Neural-network predictions for real and hypothetical materials (not simulated directly).

Calculations on a GaF3(01-12) (R-3c)/HfO2(001) (Pbca) heterostructure, coincidence cell 3 with ML-r²SCAN+rVV10 with HSE06 band edges yield a VBO (GaF3 − HfO2) of -2.44 eV.